Estimates for ideal, clean interfaces

According to ML-r2SCAN+rVV10, the Zr5Si3(10-10)/SrHfO3(001) interface (remark: this method failed a lab check: work of separation) has a work of separation per unit area of 2.32 J m⁻².
According to ML-r2SCAN+rVV10, the Mg3NF3(100)/NbRuSb(110) interface has a work of separation per unit area of 1.02 J m⁻².
According to ML-r2SCAN+rVV10, P42/mnm MoO2(001) on F-43m BAs(100) (remark: this method failed a lab check: work of separation) has a work of separation per unit area of 2.95 J m⁻².
At the ML-r2SCAN+rVV10 level, P63/mmc Os(0001) on Pnma PdGe(011) shows a work of separation per unit area of 3.12 J m⁻².
At the ML-r2SCAN+rVV10 level, the HoS(100)/HfMo2(111) interface shows a work of separation per unit area of 2.52 J m⁻².
According to ML-r2SCAN+rVV10, the TaAs2(10-1)/Hf3AlN(010) interface has a work of separation per unit area of 3.89 J m⁻².
According to ML-r2SCAN+rVV10, the TaS3(10-2)/CuS(0001) interface has a work of separation per unit area of 0.5 J m⁻².
At the ML-r2SCAN+rVV10 level, the ScS(100)/SrWO4(112) interface (remark: this method failed a lab check: work of separation) shows a work of separation per unit area of 0.82 J m⁻².
According to ML-r2SCAN+rVV10, the SrNbO3(010)/PtSb(10-11) interface has a work of separation per unit area of 1.69 J m⁻².
At the ML-r2SCAN+rVV10 level, the WC(10-11)/SrHg(111) interface shows a work of separation per unit area of 1.91 J m⁻².
At the ML-r2SCAN+rVV10 level, F-43m GaN(110) on R-3m TlSbTe2(10-14) shows a work of separation per unit area of 1.05 J m⁻².
At the ML-r2SCAN+rVV10 level, the Cs(110)/BaCeO3(001) interface (remark: this method failed a lab check: work of separation) shows a work of separation per unit area of 0.51 J m⁻².
At the ML-r2SCAN+rVV10 level, Ce(001) on Ca-ended CaZrO3(010) (orthorhombic perovskite structure) (remark: this method failed a lab check: a work of adhesion's change between two substrates) shows an interface separation energy of 1.36 J m⁻².
At the ML-r2SCAN+rVV10 level, P63/mmc AuSn(10-10) on Im-3m Li(100) shows a work of separation per unit area of 2.05 J m⁻².
According to ML-r2SCAN+rVV10, the HfIr3(100)/TaRu(111) interface has a work of separation per unit area of 5.89 J m⁻².
At the ML-r2SCAN+rVV10 level, Fm-3m Pd(100) on R-3m CuRhO2(01-12) (remark: this method failed a lab check: work of separation) shows a work of separation per unit area of 2.3 J m⁻².
According to ML-r2SCAN+rVV10, the Hf(0001)–PbWO4(101) interface (remark: this method failed a lab check: a work of adhesion's change between two substrates) has an interface separation energy of 1.74 J m⁻².
At the ML-r2SCAN+rVV10 level, the bcc W(100)/Hf3Si2(100) interface shows a work of separation per unit area of 5.12 J m⁻².
At the ML-r2SCAN+rVV10 level, R-3c LaAlO3(01-12) on I41/a BaMoO4(001) shows a work of separation per unit area of 0.97 J m⁻².
At the ML-r2SCAN+rVV10 level, the CuScS2(11-20)/ScF3(110) interface shows a work of separation per unit area of 0.79 J m⁻².
At the ML-r2SCAN+rVV10 level, the V3S(100)/PtSn2(110) interface shows a work of separation per unit area of 2.28 J m⁻².
According to ML-r2SCAN+rVV10, the YB12(100)/WSi2(001) interface has a work of separation per unit area of 3.36 J m⁻².
According to ML-r2SCAN+rVV10, the Mo2B(001)/YIr2(100) interface has a work of separation per unit area of 4.81 J m⁻².
At the ML-r2SCAN+rVV10 level, the HfC(100)/Ca2SiO4(100) interface (remark: this method failed a lab check: work of separation) shows a work of separation per unit area of 1.03 J m⁻².